* trigonal Cd₂Mg₆Te₇S (P321, trigonal), diffusion of interstitial cadmium, ion charge: 2, path: the easiest: ML-r²SCAN+rVV10 on a learned potential's paths barrier height for migration 0.45 eV
* orthorhombic Ta₈CoO₈ (Pnma, orthorhombic), diffusion of interstitial oxygen, path: the easiest: ML-r²SCAN on a learned potential's paths barrier height for migration 1.52 eV
* monoclinic ScSbO₄ (C2/m, monoclinic), scandium vacancy (V_Sc) diffusion, ion charge: 3, path: the easiest: ML-r²SCAN on a learned potential's paths barrier height for migration 2.13 eV
* cubic VAlBa₂O₆ (Fm3̄m, cubic), diffusion of interstitial barium, ion charge: 2, path: the easiest: ML-r²SCAN on a learned potential's paths barrier height for migration 0.54 eV
* rhombohedral Sc₂O₃ (scandium oxide) (R3̄c, rhombohedral), scandium vacancy (V_Sc) diffusion, ion charge: 3, path: the easiest: ML-r²SCAN+U on a learned potential's paths barrier height for migration 2.30 eV
* hexagonal Cu₃N (copper nitride) (P6₃22, hexagonal), nitrogen vacancy (V_N) diffusion, path: the easiest: ML-r²SCAN on a learned potential's paths barrier height for migration 1.20 eV
* tetragonal ordered Zn₀.₇₅Mg₀.₂₅S (I4̄2m, tetragonal), diffusion of interstitial sulfur, path: the easiest: ML-HSE06 on a learned potential's paths barrier height for migration 0.51 eV
* orthorhombic Ca₂TeO₃I₂ (Pccn, orthorhombic), iodine vacancy (V_I) diffusion, ion charge: -1, path: the easiest: ML-HSE06 on a learned potential's paths barrier height for migration 0.69 eV
* tetragonal BiCuOOs (P4/nmm, tetragonal), diffusion of interstitial copper, ion charge: 1, path: the easiest: ML-r²SCAN on a learned potential's paths barrier height for migration 0.39 eV
* trigonal Ga₂C (P3̄m1, trigonal), gallium vacancy (V_Ga) diffusion, path: the easiest: ML-r²SCAN on a learned potential's paths barrier height for migration 0.62 eV
* Mg5In2S8 (P-3m1), S migration by the interstitial mechanism, path: the easiest: ML-r²SCAN+rVV10 on a learned potential's paths barrier height for migration 0.69 eV
* rhombohedral In₃Na₄AsS₈ (R3̄m, rhombohedral), diffusion of interstitial arsenic, ion charge: 2, path: the easiest: ML-r²SCAN+rVV10 on a learned potential's paths barrier height for migration 0.80 eV
* Y2PtSb (Amm2), Sb migration by the interstitial mechanism, path: the easiest: ML-r²SCAN on a learned potential's paths barrier height for migration 0.70 eV
* monoclinic Dy₂CaTe₄ (P2/m, monoclinic), calcium vacancy (V_Ca) diffusion, ion charge: 2, path: the easiest: ML-r²SCAN+rVV10 on a learned potential's paths barrier height for migration 1.45 eV
* LaRh2Zn2Si (P4/mmm), Si migration by the vacancy mechanism, path: the easiest: ML-r²SCAN on a learned potential's paths barrier height for migration 2.45 eV
* CaScMn3Pb3O8 (P-1), Ca migration by the vacancy mechanism, charge: 1, path: the easiest: ML-r²SCAN on a learned potential's paths barrier height for migration 2.19 eV
* BaSc2O6 (P-31m), Ba migration by the interstitial mechanism, charge: 2, path: the easiest: ML-HSE06 on a learned potential's paths barrier height for migration 0.69 eV
* tetragonal Sr₄Sb₂O (I4/mmm, tetragonal), diffusion of interstitial strontium, ion charge: 2, path: the easiest: ML-r²SCAN+rVV10 on a learned potential's paths barrier height for migration 0.75 eV
* tetragonal Ta₄RbCsO₁₀F₂ (I4̄m2, tetragonal), tantalum vacancy (V_Ta) diffusion, ion charge: 1, path: the easiest: ML-r²SCAN on a learned potential's paths barrier height for migration 2.78 eV
* CaFe2O4-type strontium yttrium oxide, oxygen vacancy (V_O) diffusion, ion charge: -2, path: the easiest: ML-HSE06 on a learned potential's paths barrier height for migration 0.60 eV
* Ca5SeS4 (C2/m), Ca migration by the vacancy mechanism, charge: 1, path: the easiest: ML-HSE06 on a learned potential's paths barrier height for migration 1.62 eV
* orthorhombic CaHfO₃ (calcium hafnate) (Pnma, orthorhombic), oxygen vacancy (V_O) diffusion, ion charge: -2, path: the easiest: ML-r²SCAN on a learned potential's paths barrier height for migration 0.63 eV
* tetragonal SnGa₂MgAs₄ (I4̄2m, tetragonal), magnesium vacancy (V_Mg) diffusion, ion charge: 2, path: the easiest: ML-r²SCAN on a learned potential's paths barrier height for migration 1.79 eV
* Ta3Ti2Ni12Bi3W14 (P4/mmm), W migration by the vacancy mechanism, path: the easiest: ML-r²SCAN on a learned potential's paths barrier height for migration 2.59 eV